Estimates, from a fitted model

For each compound: ML-estimated room-temperature thermal conductivity [W/mK]; ML-estimated bulk modulus [gigapascals]; ML-estimated highest phonon frequency [cm⁻¹]; ML-estimated heat of formation [eV per atom]; ML-estimated Debye temperature [K]
CoSi2O5, 4.52 101 1100 -2.66 583
KBaBr3, 0.80 18.1 160 -2.38 150
W0.92Mo0.08C, 91 393 700 -0.22 663
Zr0.7Si0.3CoSb, 8.9 131 330 -0.69 391
NdVP3, 4.61 114 430 -1.00 390
CrAu2, 30.7 134 190 -0.08 213
KGaF3, 3.18 45.9 520 -2.82 308
Cs2ZrSeO6, 1.76 57 860 -2.19 322
RbYF4 [No. 88], 2.53 46.1 430 -3.98 294
Si3PtP4, 10.3 131 530 -0.45 487
Rb3AsSe4, 0.72 15.4 290 -0.96 136
Mn2Ge3, 6.6 93 280 -0.11 386
CeC, 10.6 88 650 -0.47 286
Cu3AsS3, 0.85 42.5 380 -0.26 214
Zr3Bi4Pd3, 2.29 106 220 -0.63 223
Eu2S3, 1.92 81 280 -2.18 264
GaSiS3, 2.85 36.5 600 -0.88 273
CeTm2SbSe3O3, 1.28 74 490 -2.57 248
BeBi6O15P2, 1.15 72 1100 -1.85 288
Ba4In2Se2S5, 0.74 39.7 340 -1.83 216
BaPH3S4 [No. 14], 1.34 20.5 1700 -0.81 221
BaMg(SiO3)2, 2.54 80 1100 -3.32 475
Ge0.98Ga0.02, 13.7 70 300 0.00 348
PdNb2S6, 13.0 51 440 -0.90 269